Surrogate-model predictions

cubic Pt(110)/tetragonal SrZnF4(112) junction
functional: ML-estimated r2SCAN+rVV10
remark: this method failed a lab check: work of separation
work of separation: 0.81 J/m^2

rhombohedral Ba2NF(10-14)/cubic NaBr(100) junction
functional: ML-estimated r2SCAN+rVV10
work of separation: 0.54 J/m^2

tetragonal CoPt(100)/hexagonal Ru7B3(11-20) junction
functional: ML-estimated r2SCAN+rVV10
work of separation: 4.76 J/m^2

C2/m MgV2O6(10-1) on P63/mmc SrAgP(10-10)
functional: ML-estimated r2SCAN+rVV10
work of separation: 0.54 J/m^2

tetragonal SnO2(100)/cubic LaN(100) junction
functional: ML-estimated r2SCAN+rVV10
work of separation: 1.38 J/m^2

tetragonal NbPd3(101)/cubic YZn(100) junction
functional: ML-estimated r2SCAN+rVV10
work of separation: 3.71 J/m^2

tetragonal Dy2O2Te(101)/hexagonal ZnS(10-10) [4H polytype] junction
functional: ML-estimated r2SCAN+rVV10
work of separation: 0.95 J/m^2

cubic LaPt2(110)/hexagonal V2AlC(0001) junction
functional: ML-estimated r2SCAN+rVV10
work of separation: 3.8 J/m^2